| compound | space group | theory | luminous transmittance of a 10 nm thick film [%] |
|---|---|---|---|
| AmZnSbO | R-3m, no. 166 | ML-r²SCAN | 54.3 |